Estimates, from a fitted model

# ML-estimated incompressibility [GPa]; ML-estimated formation enthalpy [eV/atom]; ML-estimated volume per atom [Å³]; ML-estimated melting point T_m [K]; ML-estimated shear modulus [gigapascals]
IH8O8: 19 -0.70 9.28 350 10.0
hexagonal NiPPd [P-62m, No. 189]: 170 -0.54 12.51 1300 36.3
BiZnO3: 120 -1.33 12.92 1200 41.5
Na2CrO3: 60 -2.04 12.63 1300 31.1
K1.89Na0.11MgC2O6: 56 -2.16 12.25 1000 30.4
ZnCaAsF: 66 -2.00 17.76 1500 34.1
Yb0.97Sm0.03B6: 150 -0.47 9.95 2500 76
ReNaO3: 170 -1.80 11.36 1600 87